Machine-learning estimates, not calculations

compound, theory, separation work [J/m^2]
film of Fm3̄m iridium(100) on Im3̄m cesium(100), ML-predicted r2SCAN+rVV10, 1.7